These calculated values have been blurred a little, so none is exact.

With exchange and correlation described by approximate r²SCAN, the shift of the band offsets (In0.5Al0.5As less In0.5Ga0.5As) for N in place of As at the interface of In0.5Al0.5As on In0.5Ga0.5As(001) (1.44×10¹⁴ per cm²) is 0.03 eV.
For reference, the approximate r²SCAN shift of the band offsets (GaAs less Ge) for carbon occupying the germanium site at the interface of GaAs grown on (001)-oriented germanium (incorporated dose: 1.55x10^14 at/cm2) is about 0.1 eV.
In the case of interstitial O at the Si0.5Ge0.5/Si(111) interface (incorporated dose: 1.95x10^14 at/cm2) (remark: the alloy is an ordered stand-in), the shift of the band offsets (Si0.5Ge0.5 less Si) from approximate HSE is about 0.0 eV.
The predicted shift of the band offsets (GaP less Si) for lead occupying the silicon site at the interface of GaP grown on (001)-oriented silicon (incorporated dose: 0.84x10^14 at/cm2), using approximate r²SCAN, is 0.07 eV.
For interstitial O at the Si0.5Ge0.5/Si(111) interface (incorporated dose: 1.95x10^14 at/cm2) (remark: the alloy is an ordered stand-in), the shift of the band offsets (Si0.5Ge0.5 less Si) expected from approximate r²SCAN is about -0.03 eV.
The approximate HSE shift of the band offsets (Al0.5Ga0.5As less GaAs) for Sb in place of As at the interface of Al0.5Ga0.5As on GaAs(001) (1.56×10¹⁴ per cm²) is about 0.00 eV.
What does approximate r²SCAN give for the shift of the band offsets (In0.5Al0.5P less In0.5Ga0.5P) of N_P at the In0.5Al0.5P/In0.5Ga0.5P(001) interface (incorporated dose: 1.55x10^14 at/cm2)? about 0.0 eV.
For the shift of the band offsets (Si less Si0.75Ge0.25) for N_Ge or N_Si at the interface between Si and the Si0.75Ge0.25(001) substrate (incorporated dose: 1.66x10^14 at/cm2) (remark: another sort of site lies lower; the alloy is an ordered stand-in; a nearly equal site gives another shift), the approximate HSE value is about -0.03 eV.
Next is Sb in place of As at the interface of In0.5Al0.5As on In0.5Ga0.5As(001) (1.44×10¹⁴ per cm²), where approximate HSE puts the shift of the band offsets (In0.5Al0.5As less In0.5Ga0.5As) at about 0.00 eV.
Turning to Cd substituting for Ga or In at the In0.25Ga0.75N/GaN(0001) interface (incorporated dose: 2.85x10^14 at/cm2) (remark: a nearly equal site gives another shift), the approximate r²SCAN shift of the band offsets (In0.25Ga0.75N less GaN) amounts to 0.18 eV.
